ML-r2SCAN+U and HSE06 gives Be2V6ZnO15 [Pmmn, no. 59] a frequency of the strongest IR mode of 687 cm-1.
ML-r2SCAN+U predicts that BaCuFeF6 [C2, no. 5] has an estimated slope of E_g versus the natural logarithm of volume of 0.47 eV.